Rough figures, taken from calculations and perturbed at random.

The approximate DFT-r2SCAN prediction for the transition level above valence band (+1/0) of the Mg(Si)–Na(i) center in alpha-quartz SiO2 (P3221) (remark: the host may rearrange around Mg_Si–Na_i(+1)) is about 0.19 eV.
Applied to the a-Ti0.62(Si,Ge)0.38/Si0.5Ge0.5 junction (sample 4) with one Ge atom of the amorphous film (site 6, next to 7 Ti and 2 Si) replaced by S, approximate r2SCAN (Ansatz, on VASP's structure) gives the shift of the electron barrier as -0.02 eV.
Estimated binding energy (positive if they attract) (Be_Ga(-1) + Si_As(-1) + 2 h⁺ → Be_Ga–Si_As(0)) for Be on Ga's site next to Si on As's site in zinc-blende GaAs (F-43m) (approximate DFT-HSE06): 0.25 eV.
If you need the binding energy (positive if they attract) (Fermi level at the valence band's top) for C on Si's site next to a vacancy of Si in β-Si3N4 (P63/m) (remark: C_Si–v_Si(+2) can rearrange into a lower defect; the host may rearrange around C_Si–v_Si(+2); C_Si–v_Si can rearrange into a lower defect; v_Si can rearrange into a lower defect), approximate DFT-HSE06 gives about 2.8 eV.
